Wherever a method is named below, the value is a machine-learned estimate of what it would give, not a calculation or measurement. Some random noise has been added.

When As on the O sublattice immediately neighbouring the Zr-on-Hf substitution in hafnon, HfSiO4 is treated with ML-HSE06, the neutral-pair binding energy (positive when the pair is more stable than its separate neutral parts) is about 0.1 eV.
For NiGe on Si(111) with Se at a site normally held by Si at the interface (remark: an idealized interface), the ML-r2SCAN dopant segregation energy (positive if the dopant prefers the semiconductor interior to every interface site) is about -1.5 eV.
With ML-r2SCAN, the interface segregation energy (lowest-energy interface site minus semiconductor bulk site) for substitutional Be at the interface between C49-TiSi2 (C49) and Ge(110) (remark: an idealized interface) is about -0.6 eV.
The ML-r2SCAN value of the interface segregation energy (referenced to the dopant inside the semiconductor, negative if the best interface site attracts it) for Mg substituting for Ge at the interface of Ge(001) with an overlayer of RuB2 (relaxed from COD 1510818) (remark: an idealized interface) is -2.2 eV.
In the case of an extra Fe atom between lattice sites and interstitial Fe in adjacent positions in the zinc-blende BAs lattice, the neutral complex binding energy from ML-HSE06 is 1.19 eV.
The ML-HSE06 result for the interstitial trapping energy (energy before capture minus energy after, neutral charge states throughout) of a single Cr interstitial trapped by a dopant-vacancy complex of composition SV in Ge (Fd-3m) is 3.32 eV.
For the association energy (energy released on pairing, with all species neutral) for SiGe with substitutional Cr on the Ge site sitting right next to one Be atom in place of a host Ge atom, the ML-HSE06 value is 0.5 eV.
